Calculated results with some random noise added

Crystal, Symmetry, Case, Theory, Remark, Result
cubic GaP, -, Zn_Ga substitutional defect next to a single Cd atom replacing Ga, approximate HSE06, -, neutral complex dissociation energy 0.41 eV
β-Ga2O3, C2/m, vacancy on the O site beside Ge on the Ga site, approximate HSE06, -, binding energy for all-neutral constituents -0.04 eV
Si-I, -, interstitial Co paired with Zn on the Si sublattice at nearest-neighbour distance, approximate HSE06, -, association energy for Zn_Si(-2) + Co_i(+1) → Zn_Si–Co_i(-1) 1.41 eV
A-La2O3, -, Sr in place of one La atom beside a Hf atom occupying a La site, approximate HSE06, -, energy gain upon Hf_La(+1) + Sr_La(-1) → Hf_La–Sr_La(0) 0.19 eV
4H-SiC, -, "silicon replacing a carbon atom next to an extra, interstitial nitrogen atom", approximate HSE06, Si_C–N_i(+3) can rearrange into a lower defect; Si_C–N_i can rearrange into a lower defect; N_i can rearrange into a lower defect, pair binding energy for a Fermi level at the valence band's top 2.84 eV
HfZrO4, Pc, "nearest-neighbor pair of La replacing a Zr atom and Al in place of one Hf atom, an ordered alloy", approximate HSE06, the host may rearrange around Al_Hf–La_Zr(+1); a lower state of Al_Hf–La_Zr(+1) may be missing; Al_Hf–La_Zr can rearrange into a lower defect; the host may rearrange around La_Zr(+1), binding energy of the pair in charge state +1 1.86 eV
monoclinic HfO2, P21/c, Al_Hf-Zr_Hf pair, approximate HSE06, -, binding energy (positive if they attract) (Al_Hf(-1) + Zr_Hf(0) → Al_Hf–Zr_Hf(-1)) -0.09 eV
CuAu-type InGaAs2, -, "C at an As site paired with C at an As site, an ordered alloy", approximate HSE06, -, complex binding energy with E_F at mid-gap 0.44 eV